Task: estimate the ML-r2SCAN result for CaGa<sub>4</sub>AsRh<sub>5</sub> (P-6m2) (remark: without LO-TO splitting).
Answer: maximum zone-center phonon frequency (no LO-TO splitting) 280 cm^-1

Task: estimate the ML-r²SCAN+rVV10 result for ordered Ba<sub>2</sub>Ag<sub>2</sub>Te<sub>2.25</sub>Se<sub>0.75</sub> (P-1) (remark: without LO-TO splitting).
Answer: maximum zone-center phonon frequency (no LO-TO splitting) 166 cm^-1

Q: What does ML-r2SCAN give for PtSiS (P2<sub>1</sub>3) (remark: without LO-TO splitting)?
A: The maximum zone-center phonon frequency (no LO-TO splitting) is 469 cm^-1.

Task: estimate the ML-r2SCAN result for ScLaCu2O2Se2 (P4mm) (remark: without LO-TO splitting).
Answer: maximum zone-center phonon frequency (no LO-TO splitting) 499 cm^-1